A fitted model's guesses for known or invented materials (not calculations)

[ML-DFT (r2SCAN)] Mn2N [No. 12]: elastic shear modulus = 80 GPa
[ML-DFT (r2SCAN)] Ag2ZnSiSe2S2 [C2]: elastic shear modulus = 18.2 GPa
[ML-DFT (r2SCAN)] Ti3BiAs2IrRh2 [No. 6]: elastic shear modulus = 60 GPa
[ML-r2SCAN+U] Pa3TaCu2O12 [Cmce]: elastic shear modulus = 70 GPa
[ML-DFT (r2SCAN)] MoZr15N17Br15 [No. 99]: elastic shear modulus = 22.6 GPa
[ML-r2SCAN+rVV10] Ni7Ta2Se [No. 129]: elastic shear modulus = 56 GPa
[ML-DFT (r2SCAN)] Y4ScGeS4 [I4/m]: elastic shear modulus = 58 GPa
[ML-DFT (r2SCAN)] AuAgSc6N2 [No. 183]: elastic shear modulus = 53 GPa